Within ML-r2SCAN+rVV10, C32H20Pd2N2O8 (C2/m) is found to have a mh* of 9.5 mₑ.
Within ML-r2SCAN, FrLi₂Np₆O₃₂P₃Rb₄ (Cc) is found to have a mh* of 32 mₑ.
Within ML-r2SCAN+rVV10, Pb₃Rb₄Sn (I4̄) is found to have a mh* of 1.13 mₑ.
Rb2AgScCl6 (Fm-3m) was studied in ML-r2SCAN+rVV10, where its mh* equals 1.22 mₑ.
Within ML-r2SCAN+rVV10, As₆Ca₃Ce₂Hf (C2/m) is found to have a mh* of 0.96 mₑ.
La2CeO6 (Immm) was studied in ML-r2SCAN, where its mh* equals 2.18 mₑ.
Within ML-r2SCAN+rVV10, AsBiLa₂O₆ (Cmc2₁) is found to have a mh* of 3.8 mₑ.
K₂O₆PdSc₂ (C2/m) was studied in ML-r2SCAN, where its mh* equals 3.05 mₑ.
BaF₆MgNi (P2/m) was studied in ML-r2SCAN, where its mh* equals 26.4 mₑ.
Within ML-r2SCAN+rVV10, BiBr₆FrMg (P312) is found to have a mh* of 9.8 mₑ.
Within ML-r2SCAN+rVV10, averaged at 300 K, Ag₂SSe₂Sn (Cmc2₁) is found to have an average effective mass of holes of 1.07 mₑ.
Br₅K₂LiSr (Cmc2₁) was studied in ML-r2SCAN+rVV10, where its mh* equals 3.9 mₑ.
Within ML-r2SCAN+U, Ba2GdCr2O8 (P1) is found to have a mh* of 10.5 mₑ.
Within ML-r2SCAN+rVV10, C₁₄H₁₆CdN₁₀O₈ (P1̄) is found to have a mh* of 12.1 mₑ.
Within ML-r2SCAN+rVV10, CaCl₂ITl (Cmcm) is found to have a mh* of 1.48 mₑ.
Within ML-r2SCAN+rVV10, BaF₈La₂ (C2/m) is found to have a mh* of 5.3 mₑ.
Within ML-r2SCAN+rVV10, HPSe₂ (Pna2₁) is found to have a mh* of 1.54 mₑ.
Tm2GeTe4 (Pc) was studied in ML-r2SCAN+rVV10, where its mh* equals 0.57 mₑ.
Within ML-r2SCAN, IrO₆SnSr (P3̄1c) is found to have a mh* of 4.4 mₑ.
Within ML-r2SCAN+rVV10, F₈H₃₂P₇Sb (P4/mmm) is found to have a mh* of 3.2 mₑ.
Mg2TiSnO6 (R3) was studied in ML-r2SCAN+U, where its mh* equals 3.6 mₑ.
Within ML-r2SCAN+rVV10, Bi₃K₃Se₆Si₂Te₃ (R3m) is found to have a mh* of 0.84 mₑ.
Within ML-r2SCAN+rVV10, C₁₄H₂₆N₄O₁₀ (P3) is found to have a mh* of 13.8 mₑ.
Within ML-r2SCAN+rVV10, C₈H₇KO₂As (P2₁/c) is found to have a mh* of 8.1 mₑ.
AgLiSe₃Zr (P2₁/m) was studied in ML-r2SCAN, where its mh* equals 0.69 mₑ.
Within ML-r2SCAN, CaMgS₂ (Cmcm) is found to have a mh* of 0.90 mₑ.
Within ML-r2SCAN+U, Bi₂MnO₆Ti (P2₁) is found to have a mh* of 6.7 mₑ.
Within ML-r2SCAN, C₂N₂Se₂Zn (Cm) is found to have a mh* of 1.75 mₑ.
Ce₂CuSe₄Tl (Cmcm) was studied in ML-r2SCAN+rVV10, where its mh* equals 16.5 mₑ.
GaMnO₆Ta (P4₂nm) was studied in ML-r2SCAN+U, where its mh* equals 1.95 mₑ.
Within ML-r2SCAN, B4CTe4 (I-4) is found to have a mh* of 0.37 mₑ.
Ag₃F₃MoO₃ (R3) was studied in ML-r2SCAN, where its mh* equals 4.1 mₑ.